- WS₂ (0001) on top of cubic ZrO₂ (110): ML-r2SCAN+rVV10 with HSE06 band edges VBM of WS₂ relative to ZrO₂ 1.04 eV